Learned estimates of DFT results for known or invented materials:

Calculations on CoRh2Ni3 (P21/m) with ML-r²SCAN yield a spin polarisation at Fermi level of -54 %.
Calculations on a RuAl(110) coating on TaN-terminated TaN(0001) (ε-TaN type) with ML-r2SCAN+rVV10 (remark: this method failed a lab check) yield a work of adhesion (at most twice the metal's surface energy) of 2.99 J/m².
Calculations on CaPdTeO$_{6}$ (P$\bar{3}$1c) with ML-HSE yield a predicted least direct gap of 3.75 eV.
Calculations on Rh5InSb (P-1) with ML-r²SCAN yield a resistivity times mean free path along best axis of 13.4 ×10⁻¹⁶ Ω m².